Approximate values from a learned model for possibly hypothetical materials (not first-principles results).

Within ML-DFT (r2SCAN), Au2FeNi(110) (space group Pmc21, orthorhombic) is found to have a DFT-r2SCAN adsorption energy of atomic hydrogen of -0.3 eV.

Within an ML model of the study of adsorption in HSE06 (starting from r2SCAN's structures), AlB2(10-12) (space group P63/mmc, hexagonal) is found to have an adsorption energy E_ads of CO calculated with the HSE06 hybrid functional of -1.3 eV.

Within an ML model of the study of adsorption in HSE06+D4 (starting from r2SCAN+rVV10's structures), the (10-11) surface of Sc2TiN3 (space group P-3m1) is found to have a ΔE_O* (HSE06+D4) of -1.3 eV.

Within ML-RPBE, the (0001) surface of Fr2Al2Sb2O7 (space group P-3m1) is found to have a RPBE-calculated hydrogen adsorption energy ΔE_H* of 1.2 eV.

Within an ML model of the study of adsorption in HSE06 (starting from r2SCAN's structures), brownmillerite In2Ba2O5(010) is found to have an adsorption energy E_ads of OH calculated with the HSE06 hybrid functional of 0.6 eV.

Within an ML model of the study of adsorption in HSE06 (starting from r2SCAN+rVV10's structures), the (221) surface of Cu2CdSnSeO3 (space group Cm) is found to have a ΔE_H* (HSE06) of -0.4 eV.

Within ML-DFT (r2SCAN), MgRb2SiTe3S(010) (space group Cm, monoclinic) is found to have a DFT-r2SCAN adsorption energy of atomic carbon of 4.7 eV.

Within ML-DFT (r2SCAN), HfSc2AlK2S8(11-20) (space group P3m1, trigonal) is found to have a r2SCAN Ead(OH) of -0.3 eV.

Al2Nb3O(111) (space group P4132, cubic) was studied in an ML model of the study of adsorption in HSE06 (starting from r2SCAN's structures), where its adsorption energy E_ads of OH calculated with the HSE06 hybrid functional equals -1.9 eV.

The (110) surface of Zr2Rh3Si4 (space group Cmce) was studied in ML-RPBE, where its RPBE-calculated nitrogen adsorption energy ΔE_N* equals -1.0 eV.

HfThN2(101) (space group Pnma, orthorhombic) was studied in an ML model of the study of adsorption in HSE06+D4 (starting from r2SCAN's structures), where its ΔE_F* (HSE06+D4) equals -3.2 eV.

Ti3Au2O7S(01-1) (space group P1, triclinic) was studied in ML-BEEF-vdW, on RPBE's structures, where its H adsorption energy (BEEF-vdW) equals -0.4 eV.